These calculated values have been blurred a little, so none is exact.

For the upper limit of the migration energy for three-dimensional diffusion of diffusion of nitrogen-site sulfur via nitrogen vacancies in AlN (charge state +2) (remark: The guest and the vacancy have formal charges of one sign, so they may repel, and be kept together only by the definition), approximate r²SCAN yields 5.13 eV.
The approximate r²SCAN value of the E_bind (energy released on pairing) for (V_O-V_Si)′′ formed from V_O× + V_Si′′ for a V_O-V_Si pair in Si2N2O (#36) (remark: the host may rearrange around v_Si(-2); v_Si can rearrange into a lower defect) is 3.3 eV.
According to approximate r²SCAN, the Eb (solute–vacancy, positive = attractive) for Ta migration by the vacancy mechanism in Nb (Im-3m, bcc, on Nb's site, paired with a vacancy of Nb) equals about -0.1 eV.
Property: electron injection barrier shift; system: the P_Si impurity at film site 23 in wide sample 7 of the Si/a-Ti0.50Si0.50 interface (local coordination 7 Ti + 2 Si); approximate r2SCAN (Ansatz, on VASP's structure, k points: 3) value: about 0.0 eV.
For reference, the approximate r2SCAN+rVV10 work of separation W_sep for Cmcm SrSn(010) on P63/mmc Tb(10-11) is about 1.22 J/m2.
